Neural-network predictions for known or invented materials.

| formula | space group | system | theory | result |
|---|---|---|---|---|
| Zr4Ag3P8Se | #123 | - | ML-r²SCAN | hydrostatic bulk modulus 114 GPa |
| Ca2Ni4SnP3 | #115 | - | ML-r²SCAN | interband ε2 (1.5 eV) 14.9 |
| NaTlPb2Br6 | #146 | - | ML-HSE06 | predicted least direct gap 3.63 eV |
| PdBr2 | #5 | - | ML-r2SCAN+rVV10 | formation energy with spin-orbit coupling -0.34 eV/atom |
| PtTi15O32 | #115 | - | ML-r²SCAN | cohesive energy 6.62 eV/atom |
| BaCoNbO5 | #2 | - | ML-r²SCAN | ionic permittivity 19.6 |
| Cr2WO5 | #15 | - | ML-r2SCANh | lead of parallel spins over the best other order -29 meV per magnetic atom |
| BaNiAs2O7 | #2 | T/K = 300 | ML-r2SCAN+U | median speed (heat carriers) 2.31 km/s |
| Ra(OH)Cl | #62 | - | ML-r2SCAN shifted to the HSE06 gap | birefringence at 589 nm 0.0119 |
| La12Cu6Co | #204 | - | ML-r²SCAN | Young's modulus 30.6 GPa |
| YSc3Mg12 | #123 | - | ML-r²SCAN | cohesive energy 2.36 eV/atom |
| KNaPbF6 | P-31c | - | ML-r2SCAN shifted to the HSE06 gap | birefringence at long wavelengths 0.0142 |